formula	symmetry	system	theory	work function Φ [eV]
tetragonal ordered Hf$_{0.5}$Zr$_{2.5}$Ag$_2$	P4/m	(2 0 1) face	ML-r2SCAN	3.9
Pb5P	C2/m	(100) surface	ML-r2SCAN	3.8